Surrogate-model predictions

crystal, space group, case, theory, remark, result
bulk 2H-MoS2, P6_3/mmc, "interstitial Te (Te_i) diffusion, q=-2", ML-r2SCAN meta-GGA, -, migration barrier 1.24 eV
alpha-quartz SiO2, P3221, Nb on Si's site next to Sn on Si's site, ML-HSE06 hybrid DFT, shallow levels aren't counted, donor level (+1/0) above Ev 4.39 eV
bixbyite In2O3, Ia-3, Be-Ca pair (BeIn–CaIn), ML-predicted HSE06 hybrid DFT, shallow levels aren't counted, double acceptor level (−1/−2) above Ev 1.78 eV
wurtzite GaN, P63mc, Ag on Ga's site next to Ca on Ga's site, estimated HSE06 hybrid DFT, -, E_bind for Ag_Ga⁻² + Ca_Ga⁻¹ -> (Ag_Ga-Ca_Ga)⁻³ (> 0 is attractive) -0.83 eV